Calculated results with some random noise added

Formula	Space group	Case	Method	Remark	Result
orthorhombic disilicon dinitride oxide	-	migration of the Ga interstitial, singly positive	approximate HSE06	-	E_mig along [0 0 1] 0.84 eV
SiGe	F-43m	Sb migration by the interstitial mechanism, ordered zinc-blende, charge -1	approximate r2SCAN	-	(1 -1 -1) in-plane migration barrier 1.1 eV
zinc-blende indium phosphide	-	V_In-mediated Ca_In diffusion, net charge -4	approximate r2SCAN	The guest and the vacancy have formal charges of one sign, so they may repel, and be kept together only by the definition	three-dimensional migration energy 1.89 eV
LaAlO3	R-3c	In migration by the interstitial mechanism, rhombohedral, charge +1	approximate HSE06	r2SCAN's barrier changed by -0.31 eV from the smaller supercell to the larger, so it may not be converged in the cell's size	(0 0 1) in-plane migration barrier 1.01 eV
zinc-blende ZnTe	-	migration of the Al interstitial, triply positive	approximate r2SCAN	In r2SCAN a form with the displaced host atom further from the guest, or the host further rearranged, lies up to 0.5 eV below the lowest compact form	three-dimensional migration energy 1.2 eV
tetragonal zirconia	-	V_Zr-mediated La_Zr diffusion, net charge -5	approximate r2SCAN	r2SCAN's barrier changed by -3.96 eV from the smaller supercell to the larger, so it may not be converged in the cell's size; With this defect the whole of the smaller supercell can distort from the tetragonal structure, and fall in r2SCAN by 1.0 eV; The lowest form's or the saddle's largest moves, in the smaller cell and then in HSE06, add up to over 0.8 Å, so HSE06's value is less sure	three-dimensional migration energy 3.14 eV
fluorite-type calcium fluoride	-	V_Ca-mediated Ti_Ca diffusion, net charge 0	approximate HSE06	-	three-dimensional migration energy 1.4 eV
YF3	Pnma	O migration by the interstitial mechanism, orthorhombic, charge 0	approximate HSE06	-	three-dimensional migration energy 0.59 eV